Zr in P6/mmm, dilute Co solute by ML-r²SCAN → E_sol relative to the pure solute element 0.89 eV
hexagonal Cr in P6_3/mmc, dilute solid solution of tin by ML-r²SCAN → E_sol relative to the pure solute element 0.79 eV